{"compound": "orthorhombic GaPt₄Sc₂Si", "space_group": "No. 38", "system": "Va_Sc× center, Sc-rich conditions", "method": "ML-r²SCAN", "formation energy [eV]": 4.12}